Surrogate-model predictions

| formula | symmetry | case | method | remark | result |
|---|---|---|---|---|---|
| hafnon, HfSiO4 | - | La on Si's site next to P on O's site | ML-estimated HSE06 | - | binding energy (positive if they attract) (La_Si(-1) + P_O(-1) → La_Si–P_O(-2)) -0.31 eV |
| Sc2O3 | - | interstitial W atom in the +1 charge state, bixbyite | surrogate r2SCAN | - | energy barrier for diffusion (excluding formation) 2.12 eV |
| MgO | Fm-3m | Li_Mg substitutional defect paired with the N_O substitutional defect at nearest-neighbour distance | surrogate HSE06 | - | binding energy associated with Li_Mg(-1) + N_O(+1) → Li_Mg–N_O(0) 0.87 eV |
| tungstenite (WS2) | P63/mmc | nearest-neighbor pair of a Li interstitial and a vacant S site | ML-predicted HSE06 | shallow levels aren't counted | thermodynamic +1/0 level above the valence band 0.46 eV |
| Ga2O3 | C2/m | N migration by the interstitial mechanism, β-phase, charge -3 | ML-predicted HSE06 | - | migration barrier 1.47 eV |
| ZB GaAs | - | Na substituting for Ga paired with Zn substituting for Ga | ML-HSE06 | - | energy released by the reaction Na_Ga(-1) + Zn_Ga(-1) → Na_Ga–Zn_Ga(-2) -0.12 eV |
| wurtzite ZnO | - | interstitially diffusing Ag, q = +2 | ML-predicted r2SCAN | - | rate-limiting migration barrier 0.53 eV |
| bulk hexagonal BN | - | Nb at a B site beside substitutional Ge on the B sublattice | ML-estimated HSE06 | - | binding energy of the pair in charge state 0 1.25 eV |